Surrogate-model predictions for materials that may not exist (not simulated directly).

[ML-r2SCAN] Hf2InN (R-3m): compression modulus = 151 GPa